Surrogate-model predictions

| Compound | Space group | System | Method | Remark | Result |
|---|---|---|---|---|---|
| monoclinic ZrO2 | P21/c | Zn atom occupying a Zr site beside Mg in place of one Zr atom | estimated HSE06 | shallow levels aren't counted | ε(0/-1) − E_V 1.15 eV |
| monoclinic HfO2 | - | C on the O sublattice in the first coordination shell of the Fe-on-Hf substitution | ML-predicted HSE06 | shallow levels aren't counted | energy of the +4/+2 transition above the valence band top 2.23 eV |
| hexagonal La2O3 | - | N on O's site next to Zn on La's site | ML-predicted HSE06 | shallow levels aren't counted | position of the +1/-1 level above the VBM 2.4 eV |
| hafnon, HfSiO4 | - | interstitial Ni atom directly beside F on the O sublattice | surrogate HSE06 | shallow levels aren't counted | (-1/-3) level measured from the valence band maximum 6.86 eV |
| α-quartz GeO2 | - | complex of Si on the O site and a Cl atom at an interstitial site | ML-HSE06 | shallow levels aren't counted | +1/0 level, VBM-referenced 3.55 eV |
| anatase TiO2 | - | F on O's site next to interstitial Cu | ML-HSE06 | shallow levels aren't counted | transition level above valence band (+3/+2) 1.9 eV |
| wurtzite GaN | - | scandium atom occupying a gallium site paired with titanium on the gallium site | ML-predicted HSE06 | shallow levels aren't counted | transition level above valence band (+1/0) 2.85 eV |
| cubic Y2O3 | Ia-3 | C on O's site next to N on O's site | ML-HSE06 | shallow levels aren't counted | E(0/-1) − E_VBM 3.99 eV |